Predictions of a model fitted to DFT for real and hypothetical materials (not first-principles results)

amorphous Sb44Ti7Te49 | ML-r2SCAN with HSE06's shift (remark: a learned potential made the glass; this method failed a lab check) | estimated Tauc bandgap Eg: 0.6 eV